Machine-learning estimates, not calculations

ML-predicted r²SCAN+rVV10 predicts that tetragonal In(101)/trigonal CaIr2P2(0001) (remark: this method failed a lab check: work of separation) has a work of separation W_sep of 1.66 J m⁻².